Q: What does ML-r2SCAN give for Hf3TiZn2 (P-3m1)?
A: The longitudinal acoustic velocity is 4.1 km s⁻¹.

Q: What does ML-r2SCAN give for RbTaS3 (R3c)?
A: The average LO phonon energy is 34 meV.

Task: estimate the ML-r2SCAN result for PtMn2S4 (Fd-3m).
Answer: DOS at the Fermi level 0.39 per eV per atom

Task: estimate the ML-r2SCAN + SOC result for BaS2O5 (P-1).
Answer: conduction-electron spin splitting 0 meV

Q: What does ML-r2SCAN give for Rh2HfSi (P4/mmm)?
A: The opaque-surface solar absorptance α_sol is 45 %.

Task: estimate the ML-r2SCAN result for RaInF5 (Immm).
Answer: widest gap in the phonon density of states 28 cm⁻¹

Q: What does ML-HSE06 give for a Sr3La2O5S(113) slab (P4/mmm) (from the bulk band edges)?
A: The EA is 0.0 eV.

Q: What does ML-r2SCAN give for Zr2CuAuAl2 (P3m1)?
A: The energy of cohesion is 4.9 eV atom⁻¹.

Q: What does ML-r2SCAN+rVV10 give for amorphous Sn0.07Ge0.38As0.17Te0.38 (remark: a learned potential made the glass)?
A: The mean coordination number (MCN) is 3.

Task: estimate the ML-r2SCAN result for BiF3 (P-3c1).
Answer: Poisson coefficient 0.33

Q: What does ML-r2SCAN with HSE06 band edges give for a cesium vacancy in CsAgPSe3 (P21/c) (under the most favorable growth conditions for the defect) (remark: further charges may be stable)?
A: The ΔEf(q = -1) with the Fermi energy at the VBM is 1.3 eV.

Q: What does ML-r2SCAN+rVV10 give for spinel Dy2CdS4 (remark: 4f levels left out)?
A: The predicted volume deformation potential of the band gap aV is 1.1 eV.